Surrogate-model predictions for possibly hypothetical materials (not simulated directly)

Compound	Method	Remark	Static dielectric constant
amorphous As39Te40Se21	ML-r2SCAN	a learned potential made the glass	20
amorphous (Bi2O3)0.465(HfO2)0.425(Ta2O5)0.11	ML-r2SCAN	a learned potential made the glass	25
amorphous H42B37N21 (mass density 2.025 g cm⁻³)	ML-r2SCAN	a learned potential made the glass	6.3
amorphous Si0.72Ca0.17Y0.11O1.247N0.352	ML-r2SCAN	a learned potential made the glass	8
amorphous Ti58In42 oxide	ML-r2SCAN	a learned potential made the glass	24
amorphous (ZnO)0.42(SnO2)0.346(Al2O3)0.142(In2O3)0.093	ML-r2SCAN	a learned potential made the glass	13
amorphous Ga4Ge27Se12S57 (at.%)	ML-r2SCAN	a learned potential made the glass	6.5
amorphous Zn73Zr27 oxide	ML-r2SCAN	a learned potential made the glass	17
amorphous Bi50Sb18Te17Se15 (at.%)	ML-r2SCAN	a learned potential made the glass	41
amorphous (Al2O3)0.681(TiO2)0.252(SiO2)0.067	ML-r2SCAN	a learned potential made the glass	10
amorphous (SiO2)0.467(In2O3)0.187(Ga2O3)0.147(SnO2)0.2	ML-r2SCAN	a learned potential made the glass	10
amorphous (Nb2O5)0.471(TiO2)0.529	ML-r2SCAN	a learned potential made the glass	27